{"formula": "monoclinic PbAlF5", "sg": "C2/c", "xc": "ML-DFT-r2SCAN", "cohesive energy with spin-orbit coupling [eV/atom]": 4.61}
{"formula": "Ca3U2Pd2", "sg": "C2/m", "xc": "ML-DFT-r2SCAN", "cohesive energy with spin-orbit coupling [eV/atom]": 3.80}
{"formula": "trigonal Zn2Hf4CN", "sg": "P-3m1", "xc": "ML-DFT-r2SCAN", "cohesive energy with spin-orbit coupling [eV/atom]": 5.81}
{"formula": "trigonal Mn2Cu2C", "sg": "P-3m1", "xc": "ML-DFT-r2SCAN", "cohesive energy with spin-orbit coupling [eV/atom]": 4.32}
{"formula": "tetragonal Y5Ir2Pd", "sg": "I4/mcm", "xc": "ML-DFT-r2SCAN", "cohesive energy with spin-orbit coupling [eV/atom]": 5.43}
{"formula": "CsPaTl2Co4Se6", "sg": "C2", "xc": "ML-DFT-r2SCAN", "cohesive energy with spin-orbit coupling [eV/atom]": 3.71}
{"formula": "rhombohedral YAgAu4Ga2", "sg": "R-3m", "xc": "ML-DFT-r2SCAN", "cohesive energy with spin-orbit coupling [eV/atom]": 3.77}
{"formula": "triclinic Y4CoZn", "sg": "P-1", "xc": "ML-DFT-r2SCAN", "cohesive energy with spin-orbit coupling [eV/atom]": 3.86}
{"formula": "rhombohedral HTaO3", "sg": "R-3c", "xc": "ML-DFT-r2SCAN", "cohesive energy with spin-orbit coupling [eV/atom]": 6.15}
{"formula": "triclinic PtAu8Pd2", "sg": "P-1", "xc": "ML-DFT-r2SCAN", "cohesive energy with spin-orbit coupling [eV/atom]": 3.87}
{"formula": "orthorhombic Pd5C6Pt", "sg": "Cmmm", "xc": "ML-DFT-r2SCAN", "cohesive energy with spin-orbit coupling [eV/atom]": 5.56}
{"formula": "triclinic Sr2BeSbN", "sg": "P1", "xc": "ML-r²SCAN+rVV10", "cohesive energy with spin-orbit coupling [eV/atom]": 4.06}
{"formula": "monoclinic In2ScO4", "sg": "C2/c", "xc": "ML-DFT-r2SCAN", "cohesive energy with spin-orbit coupling [eV/atom]": 5.18}
{"formula": "orthorhombic BaNiIn6", "sg": "Pmmm", "xc": "ML-DFT-r2SCAN", "cohesive energy with spin-orbit coupling [eV/atom]": 2.84}
{"formula": "ScTaVRh", "sg": "P4mm", "xc": "ML-DFT-r2SCAN", "cohesive energy with spin-orbit coupling [eV/atom]": 5.75}
{"formula": "hexagonal Nb8Fe8Cu3Sn2C6", "sg": "P-62m", "xc": "ML-DFT-r2SCAN", "cohesive energy with spin-orbit coupling [eV/atom]": 5.82}
{"formula": "tetragonal Zr2Sc2Bi2P", "sg": "I4/mmm", "xc": "ML-r²SCAN+rVV10", "cohesive energy with spin-orbit coupling [eV/atom]": 4.85}
{"formula": "hexagonal Na2S2", "sg": "P-62m", "xc": "ML-r²SCAN+rVV10", "cohesive energy with spin-orbit coupling [eV/atom]": 3.09}
{"formula": "trigonal NbGe2Rh4Au", "sg": "P3", "xc": "ML-DFT-r2SCAN", "cohesive energy with spin-orbit coupling [eV/atom]": 5.25}
{"formula": "Sr2PtAg", "sg": "P222", "xc": "ML-DFT-r2SCAN", "cohesive energy with spin-orbit coupling [eV/atom]": 3.48}
{"formula": "Ba4CaTa3O12", "sg": "Im-3m", "xc": "ML-DFT-r2SCAN", "cohesive energy with spin-orbit coupling [eV/atom]": 6.60}
{"formula": "monoclinic Sc3Ti3Nb4Fe8Mo6", "sg": "C2/m", "xc": "ML-DFT-r2SCAN", "cohesive energy with spin-orbit coupling [eV/atom]": 5.13}
{"formula": "KLi6IrO6", "sg": "R-3m", "xc": "ML-DFT-r2SCAN", "cohesive energy with spin-orbit coupling [eV/atom]": 4.20}
{"formula": "tetragonal CaAg2GeAs3", "sg": "P4/nmm", "xc": "ML-r²SCAN+rVV10", "cohesive energy with spin-orbit coupling [eV/atom]": 3.35}